Estimates, from a fitted model

# ML-estimated average atomic volume [Å³ per atom]; ML-estimated enthalpy of formation from the elements [eV/atom]
Na2U2Ga3Se23 [P21/c]: 27.6 -0.64
H5N3STh4: 14.63 -1.5
UTe3.88S0.12Br5: 34.2 -0.76
FeO9P2U: 13.24 -2.6
Ge2Ir3U: 16.60 -0.56
BaNpVH2O7: 12.88 -2.5
USnS: 23.0 -1.2
RhS8Th8: 22.9 -2.0
Np0.94Pr0.06 [Im-3m]: 20.7 -0.03
O8P2SrTh: 12.94 -3.3
AmNi: 20.5 -0.25
Ba0.2Sr0.8U6O23: 16.03 -3.1
Ge4Ni9Np: 12.89 -0.38
Br4O20Rb2U3: 17.01 -1.5
O12Rb2Te3Th: 15.65 -1.8
U2InAgO8: 13.97 -2.6